compound	space group	system	method	remark	result
1:2 ordered perovskite Ba3MgNb2O9	-	iridium replacing magnesium (Ir_Mg), in the growth that favours it most	ML-r2SCAN with HSE06 band edges	further charges may be stable	formation energy ΔEf with the Fermi level at the center of the bandgap -0.29 eV
YVO4	I4_1/amd, No. 141	carbon replacing vanadium (C_V), in the growth that favours it most	ML-r2SCAN with HSE06 band edges	further charges may be stable	formation energy ΔEf with the Fermi level at the center of the bandgap 1.46 eV
Cu2In2TeS3	C2	interstitial H	an ML model of the study of a defect (r2SCAN, against HSE06's band edges)	further charges may be stable	defect formation energy at mid-gap under the most favorable growth conditions 1.36 eV
VRuAs	F-43m, No. 216	zinc at an interstitial site (Zn_i), in the growth that favours it most	ML-r2SCAN with HSE06 band edges	further charges may be stable	formation energy ΔEf with the Fermi level at the center of the bandgap 2.81 eV
ordered In0.25Al0.75P	P-43m, No. 215	cobalt replacing indium (Co_In)	an ML model of the study of a defect (r2SCAN, against HSE06's band edges)	further charges may be stable	defect formation energy at mid-gap under the most favorable growth conditions 1.64 eV
xenotime TbPO4	-	carbon replacing oxygen (C_O), in the growth that favours it most	ML-r2SCAN with HSE06 band edges	further charges may be stable	formation energy ΔEf with the Fermi level at the center of the bandgap 4.41 eV
CaSnO3	R-3	interstitial Al	an ML model of the study of a defect (r2SCAN, against HSE06's band edges, with one trapped carrier's self-interaction removed)	further charges may be stable	defect formation energy at mid-gap under the most favorable growth conditions 0.84 eV
SrO3	Aea2, No. 41	lithium replacing strontium (Li_Sr)	an ML model of the study of a defect (r2SCAN, against HSE06's band edges, with one trapped carrier's self-interaction removed)	further charges may be stable	defect formation energy at mid-gap under the most favorable growth conditions -0.21 eV
GaSe	P6_3/mmc, No. 194	sulfur replacing selenium (S_Se), in the growth that favours it most	ML-r2SCAN+rVV10 with HSE06 band edges	further charges may be stable	formation energy ΔEf with the Fermi level at the center of the bandgap 0.08 eV
BaInGaF6	P3m1, No. 156	hydrogen at an interstitial site (H_i), in the growth that favours it most	ML-r2SCAN with HSE06 band edges	further charges may be stable	formation energy ΔEf with the Fermi level at the center of the bandgap 1.72 eV
Rb2Li6Ge2TeO10	P1, No. 1	tellurium-on-rubidium antisite defect (Te_Rb), in the growth that favours it most	ML-r2SCAN with HSE06 band edges	further charges may be stable	formation energy ΔEf with the Fermi level at the center of the bandgap 2.26 eV
CdP2	P43212	N on P's site	an ML model of the study of a defect (r2SCAN, against HSE06's band edges)	further charges may be stable	defect formation energy at mid-gap under the most favorable growth conditions 1.75 eV
NaCd2AlS4	I-42m	interstitial H	an ML model of the study of a defect (r2SCAN+rVV10, against HSE06's band edges)	further charges may be stable	defect formation energy at mid-gap under the most favorable growth conditions 1.32 eV
Mg3Ta2O8	C2/c, No. 15	lithium at an interstitial site (Li_i)	an ML model of the study of a defect (r2SCAN, against HSE06's band edges)	further charges may be stable	defect formation energy at mid-gap under the most favorable growth conditions -0.73 eV
CaAl2O4	P21/c	La on Ca's site, in the growth that favours it most	ML-r2SCAN with HSE06 band edges	further charges may be stable	formation energy ΔEf with the Fermi level at the center of the bandgap -1.21 eV
GeTe	R3m, No. 160	nickel replacing germanium (Ni_Ge), in the growth that favours it most	ML-r2SCAN+rVV10 with HSE06 band edges	further charges may be stable	formation energy ΔEf with the Fermi level at the center of the bandgap 0.65 eV
CaO	Fm-3m, No. 225	tellurium replacing oxygen (Te_O), in the growth that favours it most	ML-r2SCAN with HSE06 band edges	further charges may be stable	formation energy ΔEf with the Fermi level at the center of the bandgap 4.09 eV
ZnGeP2	I-42d, No. 122	phosphorus monovacancy (V_P), in the growth that favours it most	ML-r2SCAN with HSE06 band edges	further charges may be stable	formation energy ΔEf with the Fermi level at the center of the bandgap 1.75 eV
Ba2PtHfO6	P6_3/mmc, No. 194	barium self-interstitial (Ba_i), in the growth that favours it most	ML-r2SCAN with HSE06 band edges	further charges may be stable	formation energy ΔEf with the Fermi level at the center of the bandgap 7.55 eV
Ag2CdSiSe3Te	Cm, No. 8	hydrogen at an interstitial site (H_i), in the growth that favours it most	ML-r2SCAN+rVV10 with HSE06 band edges	further charges may be stable	formation energy ΔEf with the Fermi level at the center of the bandgap 1.52 eV
orthorhombic Zr3N4	-	manganese at an interstitial site (Mn_i)	an ML model of the study of a defect (r2SCAN, against HSE06's band edges)	further charges may be stable	defect formation energy at mid-gap under the most favorable growth conditions 2.30 eV
IrP2	P2_1/c, No. 14	selenium replacing phosphorus (Se_P), in the growth that favours it most	ML-r2SCAN with HSE06 band edges	further charges may be stable	formation energy ΔEf with the Fermi level at the center of the bandgap 0.46 eV
SrMg3CdGe2P6	C2/m, No. 12	phosphorus monovacancy (V_P), in the growth that favours it most	ML-r2SCAN with HSE06 band edges	further charges may be stable	formation energy ΔEf with the Fermi level at the center of the bandgap 1.45 eV
NiGa2O4	Imma, No. 74	nickel-on-gallium antisite defect (Ni_Ga), in the growth that favours it most	ML-r2SCAN with HSE06 band edges	further charges may be stable	formation energy ΔEf with the Fermi level at the center of the bandgap 0.43 eV
BaGe4O9	P321, No. 150	lithium replacing germanium (Li_Ge)	an ML model of the study of a defect (r2SCAN, against HSE06's band edges)	further charges may be stable	defect formation energy at mid-gap under the most favorable growth conditions 3.31 eV
HgBeSe2	Pna2_1, No. 33	fluorine replacing selenium (F_Se), in the growth that favours it most	ML-r2SCAN with HSE06 band edges	further charges may be stable	formation energy ΔEf with the Fermi level at the center of the bandgap 1.47 eV
ScAl7N8	Cm	Mg on Al's site, in the growth that favours it most	ML-r2SCAN with HSE06 band edges	further charges may be stable	formation energy ΔEf with the Fermi level at the center of the bandgap 0.29 eV
Al4SnSe7	Pc, No. 7	magnesium at an interstitial site (Mg_i), in the growth that favours it most	ML-r2SCAN+rVV10 with HSE06 band edges	further charges may be stable	formation energy ΔEf with the Fermi level at the center of the bandgap 1.39 eV
CdZn7S8	F-43m	Zn vacancy, in the growth that favours it most	ML-r2SCAN with HSE06 band edges	further charges may be stable	formation energy ΔEf with the Fermi level at the center of the bandgap 1.24 eV
Ca2Ag2SiO5	C2, No. 5	oxygen-on-calcium antisite defect (O_Ca), in the growth that favours it most	ML-r2SCAN with HSE06 band edges	further charges may be stable	formation energy ΔEf with the Fermi level at the center of the bandgap 2.23 eV
AlSe	R-3m, No. 166	silicon replacing aluminum (Si_Al), in the growth that favours it most	ML-r2SCAN with HSE06 band edges	further charges may be stable	formation energy ΔEf with the Fermi level at the center of the bandgap 1.07 eV
Bi2In4S9	P-3c1, No. 165	lead replacing bismuth (Pb_Bi), in the growth that favours it most	ML-r2SCAN with HSE06 band edges	further charges may be stable	formation energy ΔEf with the Fermi level at the center of the bandgap 0.16 eV